Predictions of a model fitted to DFT for known or invented materials (not first-principles results):

| compound | functional | remark | result |
|---|---|---|---|
| Mo(110) (Im-3m) on top of Zn2SiO4(21-31) (R-3), lattice match 2 | ML-r²SCAN+rVV10 | this method failed a lab check | ideal work of separation (W_sep) 2.08 J m⁻² |
| non-crystalline Si-Al-K-O (cation ratio Si:Al:K = 53:36:11) | ML-r²SCAN with HSE06's shift | a learned potential made the glass; this method failed a lab check | estimated optical band gap (Tauc) 6.42 eV |